Estimates for ideal, clean interfaces

compound & functional & remark & ideal work of separation [J/m2] \\
\hline
Hf$_{2}$Te(001) (C2/m) deposited on LaPt$_{2}$(110) (Fd$\bar{3}$m) & surrogate r2SCAN+rVV10 & - & 1.91 \\
Ta$_{5}$N$_{6}$(10$\bar{1}$0) (P6$_{3}$/mcm) deposited on NaI(100) (Fm$\bar{3}$m) & surrogate r2SCAN+rVV10 & this method failed a lab check: work of separation & 0.84 \\